Estimates from a network trained on simulations for materials that may not exist (not calculations).

[ML-DFT-HSE06] CrSb(SeO3)4 [P21/c]: high-frequency dielectric constant = 3.4